These calculated values have been blurred a little, so none is exact.

If approximate r2SCAN+rVV10 with HSE06 band edges is used for Pnma YF3(101) on C2/c BiO2(111), the resulting valence band offset (YF3 relative to BiO2) is -2.2 eV.
The short answer is that the approximate PBE0 (+1/0) thermodynamic transition level above the valence band edge for a Hf_Ge center in alpha-quartz germania is about 0.8 eV.
For phosphorus substituted for nitrogen at the interface of Al0.25Ga0.75N grown on GaN(0001) (incorporated dose: 0.71x10^14 at/cm2), approximate DFT (r2SCAN) gives the bulk-to-interface segregation energy ΔE_seg (Al0.25Ga0.75N bulk reference) as about -0.35 eV.
The approximate hybrid DFT (HSE06) number for the bulk-to-interface segregation energy ΔE_seg (Al0.25Ga0.75N bulk reference) of antimony substituted for nitrogen at the interface of Al0.25Ga0.75N grown on GaN(0001) (incorporated dose: 2.85x10^14 at/cm2) is -0.36 eV.
The segregation energy from bulk Si for F as an interstitial at the interface of Si0.5Ge0.5 on Si(111) (0.65×10¹⁴ per cm²) (remark: the alloy is an ordered stand-in), according to approximate DFT (r2SCAN), is 0.01 eV.
Using approximate r2SCAN (VASP, relaxed), we find that the energy change on segregation from the bulk for sample 3 of the contact of amorphous Co0.50Si0.50 on silicon with Si replaced by P at plane 4, site 1 (4 Si neighbours) is -0.68 eV.
The approximate DFT (r2SCAN) number for the segregation energy at the most favorable site of Zr dissolved in Rh at 550 K is -0.59 eV.
In this work, the binding energy of the complex (neutral defects, positive = bound) for a C_O-Sn_Si pair in low quartz (silicon dioxide) at the approximate hybrid DFT (HSE06) level is 0.02 eV.
